Surrogate-model predictions

According to estimated r2SCAN+rVV10, trigonal titanium disulfide (0001) on a tetragonal platinum(II) sulfide (100) substrate has a W_sep of 1.17 J m⁻².

At the estimated r2SCAN+rVV10 level, Pm-3m TmIn3(100) on F-43m ScPdSb(100) (remark: this method failed a lab check: work of separation) shows a W_sep of 2.12 J m⁻².